Estimates, from a fitted model

# ML-estimated fundamental band gap [eV]; ML-estimated relative permittivity
K3RbSn3Te8: 1.2 11.2
V1.96Ho0.04O5: 2.2 19.4
HgKP: 0.47 13.5
GeNa6S8W (F-43m): 2.4 9.6
terbium trihydride (P-3c1): 2.5 16.6
barium yttrium oxide (Pnma): 5.2 17.5
K2Ga3AgSe6: 1.9 9.6
MnNb2O12Pr2Sc2: 2.5 29.2
AgGa0.96In0.04Se2: 1.7 9.8
GeI2Pr2 (R-3m): 0.39 17.9
EuK3O7Si2 (P63/mcm): 3.6 8.5
H2N2Sr3: 1.8 14.8
Ag7BiO10SeTi3: 2.0 29.3
Te0.98P0.02: 0.44 43.2
Cs0.92K0.08SbS2O8: 4.6 11.8
ClCoO: 2.7 6.2
KInP0.4As1.6S7: 2.4 10.4
AgIn0.99Sc0.01O2: 2.5 8.9
GeKSe4Tb: 2.2 11.5
CaSmPO: 2.0 19.0
SrGd2Al1.97Ga0.03O7: 5.9 18.5
Ti2Li2P2S11: 1.7 12.8
IO3SbTi: 1.9 38.4
AgInGe2Te2Se4: 1.3 13.3
Mg0.05TeZn0.95: 2.3 10.0
N0.05Si0.95: 0.8 12.7
Al0.135Ga0.365In0.5P0.95Sb0.05 (F-43m): 1.9 12.1
CsBiPbS4: 1.5 26.4
La2O6Zn: 3.9 17.0
Cu0.1764Au0.0036HfSe2: 0.79 20.1
B2K2Te7 (C2/c): 1.5 10.6
CsNbS2O7: 3.8 13.5